The following values are all machine-learning estimates of the named functional's results, rather than calculations or measurements. Some random noise has been added.

For a system consisting of substitutional bromine on the oxygen site complexed with substitutional tellurium on the oxygen site in anatase (TiO2), the ML-predicted HSE06 E_bind (energy cost of separating the pair) for neutral pair from neutral constituents is about 1.0 eV.
For substitutional Ga on the Si site at the interface between W and SiGe(001) (remark: an idealized interface), the ML-predicted r2SCAN interface segregation energy is 0.2 eV.
The ML-predicted r2SCAN+rVV10 value of the relaxed film-substrate work of separation for an interface holding 3.1 atoms/nm² of H between Pd(001) and SnO2(101) (remark: this method failed a lab check: a work of adhesion's change between two substrates) is about 1.74 J/m^2.
For a system consisting of a defect pair of substitutional gallium and an interstitial lithium atom in diamond-cubic Ge, the ML-predicted HSE06 binding energy (positive if they attract) (between neutral defects) is 1.09 eV.
For a system consisting of the Ir(111)/ZnO(10-10) boundary decorated with N at 5.0 atoms per nm² (remark: not checked against measurements), the ML-predicted r2SCAN relaxed work of separation (impurity left on the energetically preferred surface) is 0.7 J/m^2.
This section concerns Bi occupying one Si site placed at the In-on-Si(110) interface (remark: an idealized interface), whose best-site segregation energy (interface minus semiconductor interior) in ML-predicted r2SCAN is about -1.9 eV.
The ML-predicted r2SCAN result for the relaxed separation energy per unit area of Sr(001) in contact with Zr-terminated ZrB2(0001) across an interface containing 1.2e15 atoms/cm² of O (remark: not checked against measurements) is 2.3 J/m^2.
